Predictions of a model fitted to DFT for materials that may not exist:

- In0.5625Al0.4375As0.875Sb0.125/In0.5625Al0.4375As0.125Sb0.875 interface on InP0.8125Sb0.1875(001): ML-HSE06 + SOC (remark: this method failed a lab check) hole barrier from the first layer into the second -0.70 eV
- GaN(000-1)/Nb2Se interface: ML-r²SCAN with HSE06 band edges (remark: this method failed a lab check) electron barrier 1.07 eV
- orthorhombic BaSrYMg2BiS7 (Cmc21): ML-r2SCAN meta-GGA hole mass 1.05 m_e
- monoclinic Ba2BiCl7 (barium bismuth chloride) (P21/c): ML-r²SCAN+rVV10 and HSE06 static dielectric constant 11.1
- AlGaAs (Al fraction 0.375)/AlAsSb (Sb fraction 0.3125) interface on GaAs(001): ML-HSE06 + SOC (remark: this method failed a lab check) electron barrier from the first layer into the second -0.27 eV
- Sn–Sb–Se–S glass (9 at.% Sn, 7 at.% Sb, 55 at.% Se and 29 at.% S): an ML model of a learned potential density 3.87 g/cm³
- Ca4P2O(001) (I4/mmm)/SiO2(01-11) (P3221) heterointerface: ML-r²SCAN+rVV10 with HSE06 band edges valence offset (film less substrate) 4.55 eV
- Cr(110) on a Hf-terminated SrHfO3(101) substrate: ML-r²SCAN+rVV10 with HSE06 band edges electron barrier 2.03 eV
- 1L-ZrS2 supported on PdTe2: ML-r²SCAN+rVV10 with HSE06 band edges (remark: this method failed a lab check) electron barrier 0.30 eV
- tetragonal ordered CsMg0.5Cd0.5P (P-4m2): ML-r²SCAN+rVV10 predicted band gap 1.22 eV
- TiCo2B4 (Immm): ML-DFT (PBEsol) phonon-limited resistivity at 300 K 12.1 μΩ cm
- SiO2/HfO2 (amorphous, oxide dipole layer with Sn/Ge = 75/25): ML-r2SCAN meta-GGA (remark: a learned potential made the glass; this method failed a lab check; the HfO2 is largely crystalline) threshold shift -0.036 V